Machine-learning estimates, not calculations

Pnma MoGe2(001) on F-43m LiZnN(110) was studied in ML-predicted r2SCAN+rVV10 (remark: this method failed a lab check: work of separation), where its separation work equals 1.98 J/m2.
Within ML-predicted r2SCAN+rVV10, P6/mmm ZrB2(10-11) on P42/mnm MgH2(110) (remark: this method failed a lab check: work of separation) is found to have a separation work of 1.6 J/m2.
an Ag (100)/Y5Si3 (10-10) junction was studied in ML-predicted r2SCAN+rVV10, where its separation work equals 2.2 J/m2.
P63/mmc Zr(0001) on Pnma SrH2(011) was studied in ML-predicted r2SCAN+rVV10 (remark: this method failed a lab check: work of separation), where its separation work equals 1.81 J/m2.
a TaNi3 (100)/SiO2 (101) [I-42d] junction was studied in ML-predicted r2SCAN+rVV10 (remark: this method failed a lab check: work of separation), where its separation work equals 2.43 J/m2.
Within ML-predicted r2SCAN+rVV10, a Sb2Te (0001)/Be (10-10) junction is found to have a separation work of 0.94 J/m2.
Within ML-predicted r2SCAN+rVV10, a Zr2Ni (110)/Cu3Au (100) junction is found to have a separation work of 3.57 J/m2.
I4/mcm CoSn2(110) on P42/mnm IrO2(100) was studied in ML-predicted r2SCAN+rVV10, where its separation work equals 2.43 J/m2.
an IrO2 (110)/Li2AgSb (110) junction was studied in ML-predicted r2SCAN+rVV10 (remark: this method failed a lab check: work of separation), where its separation work equals 2.55 J/m2.
Within ML-predicted r2SCAN+rVV10, P63/mmc Hf(0001) on Cmcm Fe3Al2Si4(001) is found to have a separation work of 4.24 J/m2.
Within ML-predicted r2SCAN+rVV10, a CrO2 (100)/SrMoO4 (101) junction (remark: this method failed a lab check: work of separation) is found to have a separation work of 0.76 J/m2.
a Cs2HgO2 (001)/FeAs2 (101) junction was studied in ML-predicted r2SCAN+rVV10, where its separation work equals 0.39 J/m2.